We used a machine-learned model to estimate what the named method would give for every value below; these are not calculations or measurements. Some random noise has been added.

In estimated r2SCAN+rVV10, the work of separation (relaxed separated slabs minus the joined interface, per unit area, with the impurity on its preferred side) associated with V2C(111) (ζ-Fe2N structure) covered first with an amount of P equivalent to 0.36 ML and then with Cu(001) (remark: this method has passed no lab check, and failed one on pairs that react) is 2.4 J/m².
The estimated HSE06 value of the binding energy (neutral pair relative to its separate neutral parts, positive if bound) for interstitial S directly beside interstitial Na in SiGe (F-43m) is 1.47 eV.
In this work, the relaxed work of separation (cost per unit area of detaching the film, with the impurity on the more favourable face) for NiAl(110) on anti-CdI2-type Ta2C(01-12) with a sheet density of 1.3e15 Mg atoms per cm² trapped beneath the film (remark: not checked against measurements) at the estimated r2SCAN level is about 1.67 J/m².
The binding energy (cost of moving the two defects far apart, all species neutral) obtained with estimated HSE06 for a defect pair in Si with C on the Si sublattice next to Au substituting for Si is 0.2 eV.
Result for the Rh(111)/lithium niobate-type LiNbO3(11-20) stack with 4.1e14 B atoms per square centimetre between the layers (remark: this method failed a lab check: a work of adhesion's change between two substrates), estimated r2SCAN+rVV10 level, relaxed film-substrate work of separation: about 1.7 J/m².
For reference, the estimated HSE06 pairwise binding energy for an extra Pd atom between lattice sites as a nearest neighbour of one As atom in place of a host O atom in GeO2 (P42/mnm) (remark: all defects neutral) is 3.2 eV.
